ML-r²SCAN+rVV10 with HSE06 band edges gives cubic carbon (100) on rhombohedral barium titanate (11-20) a valence offset (film less substrate) of 2.32 eV. ML-r2SCAN gives the (111) surface plane of cubic MgSc2O4 in Fd-3m, #227 a surface energy of 1.84 J/m². ML-HSE06 predicts that C4H9O3ReS in P212121 has a predicted band gap of 3.70 eV. ML-r2SCAN predicts that tetragonal Mn16Nb9Al3Sn8 in I41md, #109 has a plasma frequency of 1.76 eV. ML-r2SCAN gives tetragonal HfZrIr4Zn2 in P4/mmm, #123 a plasma frequency of 2.30 eV. ML-HSE06+SOC gives the InxAl1−xP (x = 0.125)/InxGa1−xSb (x = 0.125) heterojunction on a (001) InP substrate (remark: this method failed a lab check) a hole barrier from the first layer into the second of -1.47 eV. ML-HSE06+SOC gives In0.25Ga0.75N/In0.25Al0.75N on In0.375Al0.625N(0001) (remark: this method failed a lab check) a hole barrier from the first layer into the second of 0.40 eV. ML-r2SCAN predicts that monoclinic Y6Sc7BiP10 in C2/m, #12 has a bulk modulus of 89 GPa. ML-r2SCAN predicts that Sr2GeSiAs4 in C2/c has an electron effective mass of 0.45 electron masses. ML-r²SCAN+rVV10 gives tantalum triselenide (001) on top of yttrium scandate (110) (remark: this method failed a lab check) a work of separation of 0.58 J/m². ML-r2SCAN gives the (10-14) surface of Zn3(BiO3)2 in R-3c a surface energy of 0.53 J/m². ML-HSE06 predicts that Nb on Zr's site in Sc2Zr3N6 in C2/m (remark: further charges may be stable) has a transition level above valence band (0/-1) of 1.75 eV. ML-r2SCAN predicts that the (110) surface of Co2LaAl in P21/m has a work function of 2.97 eV. ML-r²SCAN+rVV10 gives the cobalt disilicide (110)/1L molybdenum ditelluride contact a unrelaxed work of separation of 0.82 J/m². ML-HSE06 gives Ga27.6La14.2O48.8N9.3 glass (remark: a learned potential made the glass) a predicted gap with tail states of 3.80 eV. ML-r²SCAN+rVV10 predicts that Bi(0001) on B-ended TiB2(0001) (aluminium diboride structure) (remark: this method failed a lab check) has a work of separation of 1.45 J/m².